ML-r2SCAN meta-GGA predicts that the Re₂BeB₃(01-12) surface [P3m1] has a WF of 4.87 eV.
ML-r2SCAN meta-GGA predicts that the CaCo₁₀SiB₉(110) surface [F-43m] has a WF of 4.19 eV.